Values estimated by a neural network for materials that may not exist (not calculations).

Within ML-DFT-r2SCAN, the silver–rhodium anti-site defect pair in Ag2RhF6 in P4_2/mnm (charge: 0) is found to have a defect formation energy E_form of a closely spaced antisite pair of 1.18 eV. The gallium–tantalum anti-site defect pair in Ta5Ga3 in I4/mcm (charge: 0) was studied in ML-DFT-r2SCAN, where its defect formation energy E_form of a closely spaced antisite pair equals 2.46 eV. The germanium–titanium anti-site defect pair in TiZnNi4Ge2 in P2_1/c (charge: 0) was studied in ML-DFT-r2SCAN, where its defect formation energy E_form of a closely spaced antisite pair equals 1.34 eV. Within ML-DFT-r2SCAN, Zn and Pb on each other's sites in PbZn in P213 (charge: 0) is found to have a defect formation energy E_form of a closely spaced antisite pair of 0.74 eV. Within ML-DFT-r2SCAN, the calcium–tin anti-site defect pair in CaSnO3 in R3c (charge: 0) is found to have a defect formation energy E_form of a closely spaced antisite pair of 2.12 eV. The silicon–tin anti-site defect pair in ordered Sn0.5Si0.5 in F-43m (charge: 0) was studied in ML-DFT-r2SCAN, where its defect formation energy E_form of a closely spaced antisite pair equals -0.02 eV. Within ML-DFT-r2SCAN, the aluminum–antimony anti-site defect pair in Ba13Al2Sb4O18 in P1 (charge: 0) is found to have a defect formation energy E_form of a closely spaced antisite pair of 2.68 eV. The platinum–antimony anti-site defect pair in PtSiSb2 in P2_1/c (charge: 0) was studied in ML-r2SCAN+rVV10, where its defect formation energy E_form of a closely spaced antisite pair equals 2.92 eV. The tantalum–carbon anti-site defect pair in Hf6Ta12Si5C10 in P4/nmm (charge: 0) was studied in ML-DFT-r2SCAN, where its defect formation energy E_form of a closely spaced antisite pair equals 5.77 eV. Within ML-r2SCAN+rVV10, Te and Si on each other's sites in Tl2SiTeO6 in P-31c (charge: 0) is found to have a defect formation energy E_form of a closely spaced antisite pair of 2.22 eV. Within ML-DFT-r2SCAN, the bismuth–antimony anti-site defect pair in BiSb7O19 in P-6c2 (charge: 0) is found to have a defect formation energy E_form of a closely spaced antisite pair of 2.40 eV. The strontium–aluminum anti-site defect pair in SrAl2As2 in R-3m (charge: 0) was studied in ML-r2SCAN+rVV10, where its defect formation energy E_form of a closely spaced antisite pair equals 3.47 eV. The antimony–rhodium anti-site defect pair in Rh3Sb2 in P-6m2 (charge: 0) was studied in ML-DFT-r2SCAN, where its defect formation energy E_form of a closely spaced antisite pair equals 3.27 eV. The sulfur–niobium anti-site defect pair in SNb7 in Im-3m (charge: 0) was studied in ML-DFT-r2SCAN, where its defect formation energy E_form of a closely spaced antisite pair equals 1.81 eV. The arsenic–scandium anti-site defect pair in Sc3InAsN5 in Pna2_1 (charge: 0) was studied in ML-DFT-r2SCAN, where its defect formation energy E_form of a closely spaced antisite pair equals 2.87 eV. Within ML-DFT-r2SCAN, the thallium–zinc anti-site defect pair in LiTlZn2O4 in I-42m (charge: 0) is found to have a defect formation energy E_form of a closely spaced antisite pair of 0.54 eV. Within ML-DFT-r2SCAN, the arsenic–silicon anti-site defect pair in Ge11Si18As3 in P1 (charge: 0) is found to have a defect formation energy E_form of a closely spaced antisite pair of -0.25 eV. The zinc–platinum anti-site defect pair in Ba3Pt3Zn in Cmcm (charge: 0) was studied in ML-DFT-r2SCAN, where its defect formation energy E_form of a closely spaced antisite pair equals 0.83 eV. The manganese–titanium anti-site defect pair in MnTiN2 in P4/nmm (charge: 0) was studied in ML-DFT-r2SCAN, where its defect formation energy E_form of a closely spaced antisite pair equals 0.81 eV. The sodium–selenium anti-site defect pair in NaHSeO4 in P2_1/c (charge: 0) was studied in ML-DFT-r2SCAN, where its defect formation energy E_form of a closely spaced antisite pair equals 4.20 eV. The iron–arsenic anti-site defect pair in Fe6As5 in C2/m (charge: 0) was studied in ML-DFT-r2SCAN, where its defect formation energy E_form of a closely spaced antisite pair equals 2.80 eV. The niobium–rhodium anti-site defect pair in RhNbO4 in I4_1md (charge: 0) was studied in ML-DFT-r2SCAN, where its defect formation energy E_form of a closely spaced antisite pair equals 0.22 eV. The strontium–indium anti-site defect pair in Sr2InPaO6 in P2_1/c (charge: 0) was studied in ML-DFT-r2SCAN, where its defect formation energy E_form of a closely spaced antisite pair equals 1.66 eV. Y and Al on each other's sites in YScAl in P-62m (charge: 0) was studied in ML-DFT-r2SCAN, where its defect formation energy E_form of a closely spaced antisite pair equals 2.08 eV.